* Gd₃PtH₄ (#63): ML-r2SCAN meta-GGA absorption of a small sphere in water (400 to 700 nm) 20.7 μm²/μm³
* YTi₂Al (#194): ML-r2SCAN meta-GGA interband ε2 (0.75 eV) 42.8